Estimates, from a fitted model

Columns: ML-estimated bandgap [electron-volts]; ML-estimated Debye temperature [K]
Ce3IrS7: 1.2, 284
barium calcium nitride Ba$_2$CaN$_2$: 1.4, 217
barium hafnium iron oxide BaHf$_{0.88}$Fe$_{0.12}$O$_3$: 3.2, 454
NiSiSe$_3$: 1.1, 218
Cs$_{0.7}$K$_{0.3}$DyZnS$_3$: 3.2, 227
silver zinc arsenide AgZnAs: 0.43, 230
cesium tin mercury sulfide Cs$_2$Sn$_2$Hg$_3$S$_8$: 2.6, 147
La$_2$Sb$_5$AsO$_{14}$: 3.5, 303
NiO$_{0.85}$Se$_{0.15}$ (P6$_3$mc): 2.5, 476
cadmium gallium oxide Cd$_{0.84}$Ga$_{0.16}$O: 2.5, 346
Ba$_4$Y$_2$Ga$_4$Te$_{10}$Se$_3$: 1.2, 179
TbFe0.85Co0.15O3: 1.9, 470
neodymium zirconium iron oxide Nd$_2$ZrFeO$_6$: 1.6, 427
Zr0.3Hf0.7Se2: 1.0, 198
TlWSe3: 0.61, 151
Ba0.15Eu0.85H2: 1.8, 288
Cs$_2$PdAs$_{1.84}$P$_{0.16}$: 1.1, 135
Bi$_2$Te$_{0.02}$Se$_{2.98}$: 0.33, 180
RbSnAsS$_4$: 2.2, 185
CsAs7C (P212121): 1.4, 164
ZnGe0.4Sn0.6P2 (I-42d): 1.8, 387
magnesium copper chromium oxide MgCuCr$_2$O$_8$: 1.7, 431
Cs$_{0.6}$Rb$_{0.4}$TbCdTe$_3$: 1.7, 139
Sm$_3$Bi(SeO)$_3$: 1.2, 241
CrH$_8$N$_4$Cl$_2$: 2.8, 344
ZnIn$_2$Se$_{3.27}$Te$_{0.73}$: 1.7, 202
gallium gold nitride Ga$_{0.8}$Au$_{0.2}$N: 1.8, 456
Fe2RuO5: 1.4, 531
In6P7SbZn3: 1.2, 293
copper cerium sulfide CuCeS$_3$: 1.2, 286
Eu$_4$H$_{11}$Rb$_3$: 2.0, 235
BaLaCuSe3: 2.1, 214